Surrogate-model predictions (not first-principles results).

With ML-r²SCAN+rVV10, we obtain for Sc₄AuTeSe₂ (P2/m) a resistivity times mean free path along worst axis of 28.8 ×10⁻¹⁶ Ω m².
With ML-DFT (r2SCAN), we obtain for Ca₃Ga₂Si₃O₁₂ (Ia3̄d) a net moment of 0.000 μB/atom.
Calculations on CaNiSi2O6 (C2/c) with ML-r²SCAN+U yield a zero point energy of 87 meV/atom.
With ML-DFT (r2SCAN), we obtain for LaSn₄Ge₂As₇ (R3̄m) a volume of 25.3 Å³/atom.